These calculated values have been blurred a little, so none is exact.

Question: For Ni migration by the interstitial mechanism in ZrO2 (P21/c, monoclinic, charge +2) (remark: At the highest saddle the closed shell isn't the lowest electronic state; If the spin changes on the way, to 2 unpaired electrons, the barrier in r2SCAN could be as low as 3.06 eV; If the spin changes on the way, to 2 unpaired electrons, the barrier in HSE06 could be as low as 2.79 eV), what is the migration energy for two-dimensional diffusion in the (1 0 0) plane in approximate DFT (r2SCAN)? Answer: 3.31 eV.
The entry for P$_{i}$ diffusion in orthorhombic Si$_2$N$_2$O (No. 36, orthorhombic, charge state +1) records the approximate DFT (r2SCAN) migration barrier along [0 0 1] as 0.58 eV.
This section concerns vacancy-assisted diffusion of substitutional Si on Ti sites in tetragonal TiO$_2$ (No. 136, rutile, charge state -4), whose three-dimensional migration energy in approximate DFT (r2SCAN) is about 1.9 eV.
At the approximate DFT (r2SCAN) level, the migration energy for two-dimensional diffusion in the (0 0 1) plane for Zn$_{i}$ diffusion in hexagonal WSe$_2$ (No. 194, bulk 2H, charge state +2) is about 0.3 eV.
System: interstitial vanadium diffusion in hexagonal ZnO (No. 186, wurtzite, charge state +2, unpaired electrons: 3) (remark: In r2SCAN a form with the displaced host atom further from the guest, or the host further rearranged, lies up to 0.2 eV below the lowest compact form; At the lowest form or the saddle a carrier is only weakly bound, and spreads over much of the supercell); functional: approximate hybrid DFT (HSE06); migration energy for two-dimensional diffusion in the (0 0 1) plane: about 1.58 eV.
Q: What is the approximate hybrid DFT (HSE06) three-dimensional migration energy for Ru$_{i}$ diffusion in cubic InP (No. 216, zinc-blende, charge state +1, unpaired electrons: 3) (remark: The search reached its limit of time before it had tried every likely hop, so a lower path is likelier than usual)? A: 1.13 eV.
